# A fitted model's guesses for real and hypothetical materials

When TiB2/4H-SiC(0001) is calculated with ML-r2SCAN with HSE06 band edges (remark: this method failed a lab check), the n-type Schottky barrier height is 0.88 eV. When the monoclinic CuAl(001)/rhombohedral RbLuS2(10-14) interface is calculated with ML-r2SCAN+rVV10 (remark: this method failed a lab check), the interfacial work of separation is 0.98 J m⁻². We ran ML-r2SCAN with HSE06 band edges on N on O's site in KLiMnO2 (C2/m) (in the growth that favours it most) (remark: further charges may be stable) and found that its formation energy for EF in the middle of the band gap is 1.86 eV. We ran ML-DFT-r2SCAN on Ti0.47Zr0.46B0.07Ox glass (remark: a learned potential made the glass) and found that its static dielectric constant is 24.8. We ran ML-r2SCAN+rVV10 on In0.56W0.29Mg0.15Ox glass (remark: a learned potential made the glass) and found that its formation energy is -2.11 eV/atom. When Cu vacancy migration in rhombohedral Cu6In12P2Pd3Te (R3m, no. 160) (ion charge: 1, path: the easiest) is calculated with ML-r2SCAN on a learned potential's paths, the migration energy is 1.11 eV. We ran ML-DFT-HSE06 on trigonal AsO5SiY (P31, no. 144) and found that its ε∞ is 3.25. We ran ML-r2SCAN+D3 on Ga0.39Te0.34Sb0.2Ge0.07 glass (remark: a learned potential made the glass) and found that its formation energy is -0.17 eV/atom. When a tetragonal chromium tantalum nitride CrTaN2(101) slab (I41/amd, no. 141) is calculated with ML-DFT-r2SCAN, the work function is 3.68 eV. When N on O's site in CaGeO3 (Pnma) (in the growth that favours it most) is calculated with ML-r2SCAN with HSE06 band edges (remark: further charges may be stable), the formation energy for EF in the middle of the band gap is 3.16 eV. When tetragonal cerium magnesium silicide CeMg2Si2 (P4/mmm, no. 123) is calculated with ML-DFT-r2SCAN, the bulk modulus B is 70 GPa. When monolayer MoS2 on a Zr(0001) electrode is calculated with ML-r2SCAN+rVV10 with HSE06 band edges (remark: this method failed a lab check), the n-type Schottky barrier height is 0.80 eV. When a RhSc/a-Al2O3 gate stack is calculated with ML-DFT-r2SCAN (remark: a learned potential made the glass; this method failed a lab check), the eWF is 3.65 eV. When Nb/AlP(001) is calculated with ML-DFT-r2SCAN, the specific interfacial energy is 0.17 J m⁻². We ran ML-r2SCAN+rVV10 with HSE06 band edges on monolayer GaTe on a Pt3Sn(111) electrode (remark: this method failed a lab check) and found that its n-type Schottky barrier height is 0.75 eV. We ran ML-DFT-r2SCAN on KLi2CuO2 (I4mm) (remark: without LO-TO splitting) and found that its highest optical phonon frequency at Γ is 675 cm-1.